Surrogate-model predictions for known or invented materials (not first-principles results):

Calculations on SiO2(100) [P41212] covered by cubic AlSb(110) with ML-r2SCAN+rVV10 with HSE06 band edges yield a valence offset (film less substrate) of 3.76 eV.
Calculations on hexagonal K3P(10-11) covered by cubic BaO(100) with ML-r2SCAN+rVV10 with HSE06 band edges yield a valence offset (film less substrate) of -1.70 eV.
With ML-DFT-r2SCAN, we obtain for the F_Fe + Fe_F antisite pair in FeF4 (iron(IV) fluoride) [I41/amd, tetragonal] (charge: 0) an energy to exchange two nearby atoms of 4.65 eV.
With ML-HSE06+SOC, we obtain for the junction between InxGa1−xAs (x = 0.3125) and InP on a (110) InP substrate (remark: this method failed a lab check) an electron barrier from the first layer into the second of 0.35 eV.
With ML-DFT-r2SCAN, we obtain for the (221) surface plane of GdNaO4 [Cmmm, orthorhombic] an ionization energy of 4.78 eV.
Calculations on the (10-12) surface plane of PrAgSn [P63mc, hexagonal] with ML-DFT-r2SCAN yield an adsorption energy of CO by r2SCAN of -1.35 eV.
With ML-r2SCAN+rVV10, we obtain for Nb2AgTe4 in bilayer form (remark: this method failed a lab check) a work of separation of 0.449 J/m².
Calculations on NiCu5Zn4 [P4/mmm, tetragonal] with ML-DFT-r2SCAN yield a bulk modulus of 146 GPa.
Calculations on a solid solution of chromium in copper at a temperature of 450 K with ML-DFT-r2SCAN yield a free energy of segregation to grain boundaries of -0.31 eV.
Calculations on a neutral vacant Ag site (VAg) in Ag3BiS3 [P-31m, trigonal] (under silver-rich conditions) with ML-r2SCAN+rVV10 yield a defect formation energy of 0.38 eV.
Calculations on Cr2Cu7Ni8Ir8Rh14 [Fmmm, orthorhombic] with ML-DFT-r2SCAN yield a bulk modulus of 248 GPa.
Calculations on NaMnGeF5 [I4/mmm, tetragonal] with ML-r2SCAN+U yield an energy of formation of -2.62 eV/atom.
Calculations on PrNdF6 [P321, trigonal] with ML-DFT-r2SCAN yield a hole mass of 5.2 m_e.
With ML-r2SCAN+U on a learned potential's paths, we obtain for vacancy-mediated O self-diffusion in SrMnWO6 [P21/c, monoclinic] (ion charge: -2, path: the easiest) a migration barrier of 0.87 eV.
Calculations on BaSc2ZrO6 [C2/m, monoclinic] with ML-DFT-r2SCAN yield a static permittivity of 16.1.
Calculations on As-site S (SAs) in Ta4Co5As5 [I-4, tetragonal] (at the chemical potential limit most favorable to the defect) with ML-r2SCAN with HSE06 band edges (remark: further charges may be stable) yield a formation energy with Fermi level in mid gap of 0.97 eV.